Estimates for ideal, clean interfaces

Pd₃S(001) on an YCrO₃(001) substrate was studied in estimated r2SCAN+rVV10 (remark: this method failed a lab check: work of separation), where its work of separation equals 1.4 J/m². DyH₂(110) on a LiZn(111) substrate was studied in estimated r2SCAN+rVV10, where its work of separation equals 1.2 J/m². Ti₂GaN(0001) on a hexagonal GaN(101̄0) substrate was studied in estimated r2SCAN+rVV10 (remark: this method failed a lab check: work of separation), where its work of separation equals 3.4 J/m². Within estimated r2SCAN+rVV10, Imm2 SrSi6N8(100) on R-3m B(10-11) is found to have a work of separation of 4.9 J/m². LaRh(010) on a TaSi₂(101̄0) substrate was studied in estimated r2SCAN+rVV10, where its work of separation equals 2.8 J/m². Within estimated r2SCAN+rVV10, V₃B₂(100) on a TiB₂(101̄1) substrate is found to have a work of separation of 4.6 J/m². Within estimated r2SCAN+rVV10, WC(101̄0) on a Pt(110) substrate is found to have a work of separation of 4.8 J/m². SiTe₂(101̄0) on a Ti(0001) substrate was studied in estimated r2SCAN+rVV10, where its work of separation equals 2.8 J/m². Mo₂GaC(101̄2) on a TaN(101̄0) [P6̄m2] substrate was studied in estimated r2SCAN+rVV10, where its work of separation equals 2.3 J/m². Mo₂N(100) on a Ni₂B(101) substrate was studied in estimated r2SCAN+rVV10, where its work of separation equals 3.7 J/m². the Zr(0001)/SrO(001) interface was studied in estimated r2SCAN+rVV10 (remark: this method failed a lab check: a work of adhesion's change between two substrates), where its work of separation equals 1.4 J/m². Within estimated r2SCAN+rVV10, TmAu(100) on a CsS(101) substrate (remark: this method failed a lab check: work of separation) is found to have a work of separation of 1 J/m². In(110) on a Cu(111) substrate was studied in estimated r2SCAN+rVV10, where its work of separation equals 2 J/m². Cu₂GeTe₃(010) on a LaTe(100) substrate was studied in estimated r2SCAN+rVV10, where its work of separation equals 1 J/m². Within estimated r2SCAN+rVV10, KNdS₂(101̄4) on a CeO₂(110) substrate is found to have a work of separation of 0.8 J/m². Po(100) on a cubic TaN(100) substrate was studied in estimated r2SCAN+rVV10, where its work of separation equals 1.2 J/m². SrTl(111) on a NiAl(110) substrate was studied in estimated r2SCAN+rVV10, where its work of separation equals 1.7 J/m². F-43m ZnSe(111)B on P63/m AcCl3(10-10) was studied in estimated r2SCAN+rVV10, where its work of separation equals 0.2 J/m². Li(110) on a NbB₂(101̄1) substrate was studied in estimated r2SCAN+rVV10, where its work of separation equals 2.2 J/m². Li(100) on a TaSi₂(101̄0) substrate was studied in estimated r2SCAN+rVV10, where its work of separation equals 2.1 J/m². the Os(0001)/Y-terminated YB₂(112̄1) interface was studied in estimated r2SCAN+rVV10 (remark: this method has passed no lab check, and failed one on pairs that react), where its work of separation equals 2.8 J/m². TiN(100) on a RuGe(100) substrate was studied in estimated r2SCAN+rVV10 (remark: this method failed a lab check: work of separation), where its work of separation equals 2.1 J/m². NiSi₂(110) on a MoN(101̄0) substrate was studied in estimated r2SCAN+rVV10, where its work of separation equals 3 J/m². TaSb₂(101̄) on a Cr(100) substrate was studied in estimated r2SCAN+rVV10, where its work of separation equals 2.3 J/m².